# Learned estimates of DFT results for possibly hypothetical materials

a-Zn0.45In0.21Al0.17Mg0.17O1.19; ML-r2SCAN+rVV10 (remark: a learned potential made the glass); ΔEf -2.11 eV atom⁻¹
a-Si0.03As0.81Sb0.16; ML-r2SCAN+rVV10 (remark: a learned potential made the glass); ΔEf 0.09 eV atom⁻¹